Estimated by a model fitted to DFT

The Li_Hf-O_i complex in baddeleyite-type HfO2 was studied in ML-predicted HSE06, where its stabilization energy of the pair in Li_Hf(0) + O_i(0) → Li_Hf–O_i(0) equals 1.75 eV.

As on C's site next to interstitial Co in cubic diamond (C) was studied in surrogate HSE06 (remark: shallow levels aren't counted), where its E(+1/0) − E_VBM equals 2.9 eV.

The interstitial C atom in charge state +2 in SiO2 (α-quartz) was studied in ML-predicted HSE06, where its energy barrier for diffusion (excluding formation) equals 1.59 eV.

Within ML-r2SCAN, the -3 state of the Lu_Ga–V_Ga complex in GaSb (zinc-blende) is found to have a kinetic barrier to long-range diffusion of 2.06 eV.